Estimated by a model fitted to DFT

compound & functional & remark & result \\
\hline
tetragonal NbAs(101)/tetragonal TaMoN(001) interface & ML-estimated r²SCAN+rVV10 & - & separation work 1.48 J/m² \\
P4/mmm FePd(101) on Pnma Ca2Ge(100) & ML-estimated r²SCAN+rVV10 & this method failed a lab check: work of separation & separation work 1.87 J/m² \\
hexagonal Hf$_{2}$S(0001)/cubic LaB$_{6}$(111) interface & ML-estimated r²SCAN+rVV10 & - & separation work 3.24 J/m² \\
rhombohedral NaYS$_{2}$(0001)/rock-salt TbN(100) interface & ML-estimated r²SCAN+rVV10 & - & separation work 0.51 J/m² \\
tetragonal Sr$_{2}$Nb$_{5}$O$_{9}$(001)/cubic LaAlO$_{3}$(110) interface & ML-estimated r²SCAN+rVV10 & this method failed a lab check: work of separation & separation work 1.38 J/m² \\
Sc(0001)–BaO(001) (rock salt structure) interface & ML-estimated r²SCAN+rVV10 & this method failed a lab check: a work of adhesion's change between two substrates & ideal work of separation (W$_{sep}$) 1.33 J/m² \\
monoclinic TaSe$_{3}$(001)/cubic BaSnO$_{3}$(110) interface & ML-estimated r²SCAN+rVV10 & this method failed a lab check: work of separation & separation work 0.93 J/m² \\
P42/mnm IrO2(100) on C2/m BaBiO3(111) & ML-estimated r²SCAN+rVV10 & this method failed a lab check: work of separation & separation work 2.22 J/m² \\
Fm-3m SrCl2(110) on I23 Bi12SiO20(110) & ML-estimated r²SCAN+rVV10 & - & separation work 0.77 J/m² \\
monoclinic TaSb$_{2}$(001)/cubic LaH$_{2}$(111) interface & ML-estimated r²SCAN+rVV10 & - & separation work 2.11 J/m² \\
cubic SrMg(111)/rhombohedral CuInO$_{2}$(01$\bar{1}$2) interface & ML-estimated r²SCAN+rVV10 & this method failed a lab check: work of separation & separation work 1.6 J/m² \\
P-6m2 WC(11-20) on I41/amd TbPO4(110) & ML-estimated r²SCAN+rVV10 & this method failed a lab check: work of separation & separation work 1.94 J/m² \\
rhombohedral Sb(0001)/B20 PdGa(111) interface & ML-estimated r²SCAN+rVV10 & - & separation work 1.53 J/m² \\
α-Ti$_{3}$SiC$_{2}$(0001)/rhombohedral NaRhO$_{2}$(0001) interface & ML-estimated r²SCAN+rVV10 & this method failed a lab check: work of separation & separation work 1.19 J/m² \\
tetragonal Ta$_{2}$B(001)/trigonal SrZn$_{2}$As$_{2}$(10$\bar{1}$1) interface & ML-estimated r²SCAN+rVV10 & this method failed a lab check: work of separation & separation work 2.03 J/m² \\
fcc Pd(100)/orthorhombic Ti$_{6}$Ge$_{5}$(010) interface & ML-estimated r²SCAN+rVV10 & - & separation work 4.16 J/m² \\
rhombohedral AlF$_{3}$(10$\bar{1}$4)/monoclinic SrGa$_{4}$O$_{7}$(001) interface & ML-estimated r²SCAN+rVV10 & - & separation work 1.62 J/m² \\
tetragonal Mo$_{5}$Si$_{3}$(100)/cubic Mg$_{2}$Sn(110) interface & ML-estimated r²SCAN+rVV10 & this method failed a lab check: work of separation & separation work 2.24 J/m² \\
chalcopyrite CuInTe$_{2}$(103)/rhombohedral CuInO$_{2}$(11$\bar{2}$0) interface & ML-estimated r²SCAN+rVV10 & - & separation work 0.94 J/m² \\
I4mm BaSrTi2O6(110) [perovskite (100)] on Pnma SrHfO3(010) & ML-estimated r²SCAN+rVV10 & - & separation work 3.1 J/m² \\
WC-type ZrTe(10$\bar{1}$1)/cubic CdSe(110) interface & ML-estimated r²SCAN+rVV10 & this method failed a lab check: work of separation & separation work 1.54 J/m² \\
cubic TiIr$_{3}$(100)/hexagonal ZrB$_{2}$(11$\bar{2}$0) interface & ML-estimated r²SCAN+rVV10 & - & separation work 5.35 J/m² \\
orthorhombic FeAl$_{6}$(100)/half-Heusler TaRuSb(110) interface & ML-estimated r²SCAN+rVV10 & this method failed a lab check: work of separation & separation work 2.97 J/m² \\
Cu(111)–ZrO$_{2}$(210) (polar orthorhombic hafnia structure) interface & ML-estimated r²SCAN+rVV10 & this method failed a lab check: a work of adhesion's change between two substrates & ideal work of separation (W$_{sep}$) 1.12 J/m² \\
C2/m Ni3Sn4(100) on P4/nmm BiOI(001) & ML-estimated r²SCAN+rVV10 & this method failed a lab check: work of separation & separation work 0.84 J/m² \\
orthorhombic PtO$_{2}$(010)/orthorhombic SrSnO$_{3}$(001) interface & ML-estimated r²SCAN+rVV10 & - & separation work 3.02 J/m² \\
L12 VIr$_{3}$(111)/fcc Au(100) interface & ML-estimated r²SCAN+rVV10 & - & separation work 3.29 J/m² \\
cubic Pd$_{3}$Sn(100)/rhombohedral NaYS$_{2}$(0001) interface & ML-estimated r²SCAN+rVV10 & this method failed a lab check: work of separation & separation work 0.64 J/m² \\
Pm-3m ScPd3(110) on I4/mcm Mo5Si3(110) & ML-estimated r²SCAN+rVV10 & - & separation work 3.92 J/m² \\
rhombohedral PdCoO$_{2}$(0001)/tetragonal AgGaS$_{2}$(103) interface & ML-estimated r²SCAN+rVV10 & this method failed a lab check: work of separation & separation work 2.64 J/m² \\
monoclinic HfO$_{2}$(11$\bar{1}$)/tetragonal Na$_{2}$HgO$_{2}$(001) interface & ML-estimated r²SCAN+rVV10 & - & separation work 0.74 J/m² \\
monoclinic Ni$_{3}$Sn$_{4}$(100)/hexagonal WN(10$\bar{1}$2) interface & ML-estimated r²SCAN+rVV10 & - & separation work 3.44 J/m² \\